A fitted model's guesses for materials that may not exist (not simulated directly).

With ML-r2SCAN, we obtain for Bi6 O12 W1(11-20) [R-3, no. 148] (from the bulk band edges) an ionization potential (IP) of 4.8 eV.
With ML-HSE06, we obtain for the (001) surface of Ba5CaO6 [C2/m] (from the bulk band edges) an ionization potential (IP) of 3.4 eV.
Calculations on ordered AlSb0.75P0.25(100) [P-43m, no. 215] (from the bulk band edges) with ML-r2SCAN+rVV10 yield an ionization potential (IP) of 5.4 eV.
With ML-r2SCAN, we obtain for La2 Se3(10-1) [C2/c, no. 15] (from the bulk band edges) an ionization potential (IP) of 5.3 eV.
Calculations on Ga1 S4 Sr1 Y1(011) [P2_1/m, no. 11] (from the bulk band edges) with ML-r2SCAN+rVV10 yield an ionization potential (IP) of 5.4 eV.
Calculations on the (001) surface of InNbO4 [C2/m] (from the bulk band edges) with ML-HSE06 yield an ionization potential (IP) of 7.8 eV.
Calculations on monazite-type PbSeO4(10-2) (from the bulk band edges) with ML-r2SCAN+rVV10 yield an ionization potential (IP) of 7.7 eV.
With ML-r2SCAN, we obtain for Ba4 Nb2 O12 W1(11-23) [R3m, no. 160] (from the bulk band edges) an ionization potential (IP) of 5.5 eV.
With ML-r2SCAN, we obtain for ordered Mg0.5Hg0.5O(010) [Cm, no. 8] (from the bulk band edges) an ionization potential (IP) of 5.8 eV.
With ML-r2SCAN, we obtain for K5 Pa1 S5(001) [C2/m, no. 12] (from the bulk band edges) an ionization potential (IP) of 3.2 eV.
Calculations on Ag5 As4 Cs5 Zn1(101) [P2/m, no. 10] (from the bulk band edges) with ML-HSE06 yield an ionization potential (IP) of 3.3 eV.
With ML-r2SCAN+U, we obtain for F4 Ni1 Sr1(001) [I4/mcm, no. 140] (from the bulk band edges) an ionization potential (IP) of 7.9 eV.
Calculations on O7 Os1 Sm3(101) [Cmcm, no. 63] (from the bulk band edges) with ML-r2SCAN (remark: 4f levels left out) yield an ionization potential (IP) of 5.5 eV.
With ML-r2SCAN+U, we obtain for Ni3 O24 Pb3 S4 Se2(311) [Fddd, no. 70] (from the bulk band edges) an ionization potential (IP) of 7.7 eV.
With ML-r2SCAN, we obtain for the (10-12) surface of Hf2N2Se [P63/mmc] (from the bulk band edges) an ionization potential (IP) of 4.1 eV.
With ML-r2SCAN, we obtain for ordered K0.5Na0.5TaO3(112) [P4/mmm, no. 123] (from the bulk band edges) an ionization potential (IP) of 6.7 eV.
With ML-HSE06, we obtain for the (320) surface of RbGeF3 [Pna21] (from the bulk band edges) an ionization potential (IP) of 6.5 eV.
Calculations on Hf1 Nd6 O18 Sr7(31-42) [R-3, no. 148] (from the bulk band edges) with ML-r2SCAN (remark: 4f levels left out) yield an ionization potential (IP) of 4.4 eV.
With ML-r2SCAN+U, we obtain for the (100) surface of LaV(AsO4)2 [C2] (from the bulk band edges) an ionization potential (IP) of 7.3 eV.
With ML-HSE06, we obtain for the (110) surface of MgAl4O7 [C2/c] (from the bulk band edges) an ionization potential (IP) of 7.8 eV.
Calculations on Ba6 S16 Te5(100) [I4/mmm, no. 139] (from the bulk band edges) with ML-r2SCAN+rVV10 yield an ionization potential (IP) of 4.7 eV.
With ML-r2SCAN, we obtain for B3 Ba1 Ga1 O7(110) [Cmme, no. 67] (from the bulk band edges) an ionization potential (IP) of 7.2 eV.
With ML-HSE06, we obtain for the (001) surface of AgPb4O4I [P4/n] (from the bulk band edges) an ionization potential (IP) of 5.9 eV.
With ML-HSE06, we obtain for F2 O2 Sr2(11-1) [C2/m, no. 12] (from the bulk band edges) an ionization potential (IP) of 5.8 eV.
With ML-HSE06, we obtain for O4 Pt1 Sr2(101) [I4/mmm, no. 139] (from the bulk band edges) an ionization potential (IP) of 4.1 eV.
Calculations on B6 O18 Ra6 Sr1 Zr1(11-20) [R-3, no. 148] (from the bulk band edges) with ML-r2SCAN yield an ionization potential (IP) of 3.8 eV.
With ML-HSE06, we obtain for the (110) surface of Al2ZrO5 [P-1] (from the bulk band edges) an ionization potential (IP) of 7.7 eV.
With ML-r2SCAN, we obtain for the (31-1) surface of La2Ti2O7 [C2/m] (from the bulk band edges) an ionization potential (IP) of 6.4 eV.
Calculations on the (001) surface of BiGdRh2O6 [C2/c] (from the bulk band edges) with ML-r2SCAN yield an ionization potential (IP) of 4.4 eV.
With ML-HSE06, we obtain for Nb1 O7 Pr3(130) [Cmcm, no. 63] (from the bulk band edges) (remark: 4f levels left out) an ionization potential (IP) of 6.5 eV.
With ML-HSE06, we obtain for Ca2 O3 Sr1(10-10) [P-3m1, no. 164] (from the bulk band edges) an ionization potential (IP) of 5.4 eV.
With ML-HSE06, we obtain for As1 Li1 O6 Te1(10-10) [P-31c, no. 163] (from the bulk band edges) an ionization potential (IP) of 9.7 eV.